Estimated by a model fitted to DFT

When F-43m CdS(110) deposited on Pna21 BiInO3(100) is calculated with estimated r2SCAN+rVV10, the interface separation energy is 1 J m⁻². We ran estimated r2SCAN+rVV10 on Pna21 CdP2(110) deposited on I-42d CuGaS2(110) and found that its interface separation energy is 0.7 J m⁻².